Surrogate-model predictions

We ran ML-estimated HSE06 on a complex of one Cl atom in an interstitial position and the Cd-on-Ga substitution at nearest-neighbour separation in α-GaN and found that its E_B (neutral) is 2.78 eV. When a complex of As on the Hf sublattice and Cr at an interstitial site at nearest-neighbour separation in polar orthorhombic HfO2 (Pca21) is calculated with surrogate HSE06, the energy lowering upon pairing, As_Hf(-3) + Cr_i(0) → As_Hf–Cr_i(-3) is 1.45 eV.